Estimates for ideal, clean interfaces

{"compound": "fcc Cu(111)/α-V3S(100) stack", "method": "ML-estimated r²SCAN+rVV10", "work of separation W_sep [J/m2]": 2.9}
{"compound": "body-centered cubic Mo(110)/tetragonal Hf2Si(211) stack", "method": "ML-estimated r²SCAN+rVV10", "work of separation W_sep [J/m2]": 4.9}
{"compound": "rhombohedral Pt2Te3(0001)/hexagonal YSi2(11-20) stack", "method": "ML-estimated r²SCAN+rVV10", "work of separation W_sep [J/m2]": 0.74}
{"compound": "orthorhombic NiSi(001)/hexagonal PtSb(10-11) stack", "method": "ML-estimated r²SCAN+rVV10", "work of separation W_sep [J/m2]": 2.61}
{"compound": "Pa-3 CuS2(110) on Pm-3m SrZrO3(110)", "method": "ML-estimated r²SCAN+rVV10", "remark": "this method failed a lab check: work of separation", "work of separation W_sep [J/m2]": 1.33}
{"compound": "hexagonal Hf5Al3N(10-10)/β-ZrMo2O8(001) stack", "method": "ML-estimated r²SCAN+rVV10", "remark": "this method failed a lab check: work of separation", "work of separation W_sep [J/m2]": 2.68}
{"compound": "Cu(001)/Sr-terminated SrZrO3(010) (orthorhombic perovskite structure)", "method": "ML-estimated r²SCAN+rVV10", "remark": "this method failed a lab check: a work of adhesion's change between two substrates", "work of separation W_sep [J/m2]": 1.03}
{"compound": "tetragonal V8N(100)/TiO2(100) [P42/mnm] stack", "method": "ML-estimated r²SCAN+rVV10", "remark": "this method failed a lab check: work of separation", "work of separation W_sep [J/m2]": 2.77}